Estimates for ideal, clean interfaces

surrogate r2SCAN+rVV10 run on MgAu(110) (Pm3̄m) grown on GdGaO₃(100) (Pnma) (remark: this method failed a lab check: work of separation) finished: work of separation = 1.16 J m-2
surrogate r2SCAN+rVV10 run on PrB₆(111) (Pm3̄m) grown on PtSe₂(0001) (P3̄m1) finished: work of separation = 0.62 J m-2
surrogate r2SCAN+rVV10 run on Fd-3m HfMo2(100) on Pnma Ba3GeO(010) (remark: this method failed a lab check: work of separation) finished: work of separation = 1.89 J m-2
surrogate r2SCAN+rVV10 run on Hf₂Si(001) (I4/mcm) grown on LaOCl(001) (P4/nmm) (remark: this method failed a lab check: work of separation) finished: work of separation = 0.91 J m-2
surrogate r2SCAN+rVV10 run on Cmcm CaTi2O4(001) on P63/mmc MoSe2(0001) (remark: this method failed a lab check: work of separation) finished: work of separation = 1.22 J m-2
surrogate r2SCAN+rVV10 run on P4/mmm MnGa(001) on Cmcm MgTi2O5(001) (remark: this method failed a lab check: work of separation) finished: work of separation = 1.73 J m-2
surrogate r2SCAN+rVV10 run on P42/mnm MoO2(001) on Pm-3m LaPb3(100) finished: work of separation = 1.89 J m-2
surrogate r2SCAN+rVV10 run on SrHfO₃(010) (Pnma) grown on Rb₂Te(110) (Fm3̄m) finished: work of separation = 0.5 J m-2
surrogate r2SCAN+rVV10 run on Ti(0001) on HfO2(111) (baddeleyite structure) (remark: this method failed a lab check: a work of adhesion's change between two substrates) finished: work of separation = 2.78 J m-2
surrogate r2SCAN+rVV10 run on FePt(001) (P4/mmm) grown on AlWO₄(201̄) (C2/m) (remark: this method failed a lab check: work of separation) finished: work of separation = 1.35 J m-2
surrogate r2SCAN+rVV10 run on Ni₂Si(100) (Pnma) grown on Mg₂V₂O₇(001) (P1̄) (remark: this method failed a lab check: work of separation) finished: work of separation = 1.45 J m-2
surrogate r2SCAN+rVV10 run on Nb₃Au(111) (Pm3̄n) grown on NiMnSb(111) (F4̄3m) finished: work of separation = 3.75 J m-2
surrogate r2SCAN+rVV10 run on Mg₂SiO₄(010) (Pnma) grown on Rb₂Se(110) (Fm3̄m) finished: work of separation = 0.9 J m-2
surrogate r2SCAN+rVV10 run on Ir₂P(100) (Fm3̄m) grown on TiB₂(101̄2) (P6/mmm) finished: work of separation = 5.73 J m-2
surrogate r2SCAN+rVV10 run on BiTi₈O₇(010) (Cmmm) grown on Ti(0001) (P6₃/mmc) finished: work of separation = 3.3 J m-2
surrogate r2SCAN+rVV10 run on AlB₂(101̄2) (P6/mmm) grown on Zn₂SnO₄(001) (Imma) [spinel (100)] (remark: this method failed a lab check: work of separation) finished: work of separation = 2.24 J m-2
surrogate r2SCAN+rVV10 run on LaCu₂(101̄0) (P6/mmm) grown on BaNbO₃(100) (Pm3̄m) finished: work of separation = 2.51 J m-2
surrogate r2SCAN+rVV10 run on Pnma HfSi(001) on P6/mmm YCo5(10-10) finished: work of separation = 4.17 J m-2
surrogate r2SCAN+rVV10 run on TaSi₂(101̄0) (P6₄22) grown on Pd₂B(010) (Pnnm) finished: work of separation = 3.51 J m-2
surrogate r2SCAN+rVV10 run on MgSiN₂(010) (Pna2₁) grown on Bi₂MgO₆(101) (P4₂/mnm) finished: work of separation = 3.31 J m-2
surrogate r2SCAN+rVV10 run on P63/mmc Co(10-11) on P6/mmm CoSn(0001) finished: work of separation = 4.19 J m-2
surrogate r2SCAN+rVV10 run on P63/mmc PtSb(10-11) on Fm-3m TiN(100) finished: work of separation = 1.94 J m-2
surrogate r2SCAN+rVV10 run on Gd₂BiO₂(101) (I4/mmm) grown on La₂O₃(011̄1) (P3̄m1) (remark: this method failed a lab check: work of separation) finished: work of separation = 1.75 J m-2
surrogate r2SCAN+rVV10 run on MgPd(111) (Pm3̄m) grown on Mg₂Ge(111) (Fm3̄m) (remark: this method failed a lab check: work of separation) finished: work of separation = 2.51 J m-2
surrogate r2SCAN+rVV10 run on Pnma NiGe(001) on Pnnm FeP2(010) (remark: this method failed a lab check: work of separation) finished: work of separation = 2.17 J m-2
surrogate r2SCAN+rVV10 run on I-4 Ni3P(110) on P4/mbm Nb3B2(100) finished: work of separation = 3.91 J m-2
surrogate r2SCAN+rVV10 run on Fm-3m YB12(111) on I4/mcm CoSn2(100) finished: work of separation = 2.26 J m-2
surrogate r2SCAN+rVV10 run on PrHg(110) (Pm3̄m) grown on YFeO₃(001) (Pnma) (remark: this method failed a lab check: work of separation) finished: work of separation = 2.28 J m-2
surrogate r2SCAN+rVV10 run on ScSb(100) (Fm3̄m) grown on TaNi₂(001) (I4/mmm) finished: work of separation = 2.58 J m-2
surrogate r2SCAN+rVV10 run on Ti₅Se₄(110) (I4/m) grown on Cr₂AlC(101̄0) (P6₃/mmc) finished: work of separation = 1.04 J m-2
surrogate r2SCAN+rVV10 run on Cs(110) (Im3̄m) grown on Hf₃Ge₂(110) (P4/mbm) finished: work of separation = 0.91 J m-2
surrogate r2SCAN+rVV10 run on YPd₃(111) (Pm3̄m) grown on Pd₂Ge(112̄1) (P6̄2m) finished: work of separation = 2.99 J m-2